Estimated by a model fitted to DFT

β-Si₃N₄, Br_N-Na_Si associate; estimated HSE06 (remark: shallow levels aren't counted); transition level above valence band (0/-1): 2.25 eV
zincblende CdTe (space group F4̄3m), diffusion of the Ge_Cd-V_Cd complex, 2- charge state; estimated r2SCAN; migration barrier: 1.54 eV
alpha-Al₂O₃, Na_Al-V_O associate; ML-estimated HSE06; binding energy (positive if they attract) (Fermi level at the conduction band's bottom): 0.17 eV
HfO₂ (space group Pca2₁), Si_Hf-W_Hf associate; ML-predicted HSE06; binding energy (positive if they attract) (Fermi level at the host's own trapped hole's level): 0.35 eV
α-quartz SiO₂ (space group P3₂21), Fe_Si-I_O associate; ML-HSE06 (remark: shallow levels aren't counted); transition level above valence band (-1/-2): 7.68 eV
monoclinic ZrO₂, La_Zr-Sn_Zr associate; surrogate HSE06; binding energy (positive if they attract) (La_Zr(-1) + Sn_Zr(0) → La_Zr–Sn_Zr(-1)): 0.24 eV
rutile SnO2 (space group P42/mnm), Ba on Sn's site next to interstitial N; ML-estimated HSE06 (remark: shallow levels aren't counted); transition level above valence band (0/-1): 2.24 eV
anatase TiO₂ (space group I4₁/amd), Mo_Ti-N_O associate; ML-predicted HSE06 (remark: shallow levels aren't counted); transition level above valence band (+7/+1): 1.85 eV
diamond-cubic Ge, Feᵢ-Oᵢ associate; estimated HSE06; binding energy (positive if they attract) (between neutral defects): 0.4 eV
Si-I, S_Si-Crᵢ associate; ML-estimated HSE06; binding energy (positive if they attract) (between neutral defects): 1.4 eV
bixbyite In₂O₃ (space group Ia3̄), F_O-Si_O associate; estimated HSE06; binding energy (positive if they attract) (F_O(+1) + Si_O(+6) → F_O–Si_O(+7)): -1.5 eV
rhombohedral LaAlO₃ (space group R3̄c), Ta_La-Cuᵢ associate; ML-HSE06; binding energy (positive if they attract) (Ta_La(-1) + Cu_i(-1) → Ta_La–Cu_i(-2)): 1.48 eV
sinoite (Si₂N₂O), Ba_Si-Ta_Si associate; estimated HSE06; binding energy (positive if they attract) (Ba_Si(-2) + Ta_Si(+1) → Ba_Si–Ta_Si(-1)): 1.81 eV
cubic InP (space group F4̄3m), Ba_In-Si_P associate; ML-estimated HSE06; binding energy (positive if they attract) (Ba_In(+1) + Si_P(-1) + h⁺ → Ba_In–Si_P(+1)): 0.88 eV
4H-SiC, Pd_C-Oᵢ associate; ML-estimated HSE06; binding energy (positive if they attract) (Fermi level at the conduction band's bottom): -0.09 eV
wurtzite GaN (space group P6₃mc), Ta_Ga-Feᵢ associate; ML-HSE06; binding energy (positive if they attract) (Ta_Ga(+1) + Fe_i(+1) → Ta_Ga–Fe_i(+2)): 0.19 eV
ZrSiO4 (space group I41/amd), Al on Si's site next to As on Zr's site; estimated HSE06; binding energy (positive if they attract) (Al_Si(-1) + As_Zr(+1) → Al_Si–As_Zr(0)): 0.74 eV
tetragonal GeO₂, F_O-Nᵢ associate; ML-estimated HSE06 (remark: shallow levels aren't counted); transition level above valence band (+4/+3): 0.07 eV
rocksalt TiN (space group Fm3̄m), vacancy-mediated vanadium diffusion on the N sublattice; ML-predicted r2SCAN; migration barrier: 3.59 eV
zincblende Si₀.₅Ge₀.₅, B_Ge-N_Ge associate, modeled as an ordered alloy; ML-HSE06; binding energy (positive if they attract) (B_Ge(-1) + N_Ge(0) → B_Ge–N_Ge(-1)): -0.02 eV
zircon-type HfSiO₄ (space group I4₁/amd), interstitial Se diffusion, 2- charge state; ML-predicted r2SCAN; migration barrier: 0.64 eV
rocksalt MgO (space group Fm3̄m), diffusion of the B_Mg-V_Mg complex, 1- charge state; ML-predicted HSE06; migration barrier: 2.22 eV
wurtzite AlN (space group P6₃mc), Hf_Al-Ta_Al associate; surrogate HSE06; binding energy (positive if they attract) (Hf_Al(+1) + Ta_Al(+1) → Hf_Al–Ta_Al(+2)): -0.19 eV
hexagonal La2O3 (space group P-3m1), Zr on La's site next to interstitial F; ML-predicted HSE06; binding energy (positive if they attract) (Fermi level at the conduction band's bottom): 0.3 eV
bulk 2H-MoS₂ (space group P6₃/mmc), interstitial Sr diffusion, 2+ charge state; ML-estimated r2SCAN; migration barrier: 1.48 eV
beta-Ga₂O₃ (space group C2/m), Li_Ga-Gaᵢ associate; ML-estimated HSE06 (remark: shallow levels aren't counted); transition level below conduction band (+2/+1): 3.46 eV
TaN (space group P-6m2), Si migration by the vacancy mechanism, WC-type, on N's site, paired with a vacancy of N; estimated r2SCAN; migration barrier: 5.3 eV
bixbyite Y₂O₃, S_O-Si_Y associate; ML-predicted HSE06; binding energy (positive if they attract) (S_O(+2) + Si_Y(+1) → S_O–Si_Y(+3)): 1.36 eV
NiSi (space group Pnma), W migration by the vacancy mechanism, orthorhombic, on Si's site, paired with a vacancy of Si; ML-r2SCAN; migration barrier: 1.82 eV
CaF2 (space group Fm-3m), Li on Ca's site next to Y on Ca's site; surrogate HSE06; binding energy (positive if they attract) (Li_Ca(-1) + Y_Ca(-1) → Li_Ca–Y_Ca(-2)): -0.13 eV
zincblende AlAs (space group F4̄3m), Sr_Al-V_As associate; ML-estimated HSE06 (remark: shallow levels aren't counted); transition level above valence band (+2/0): 0.61 eV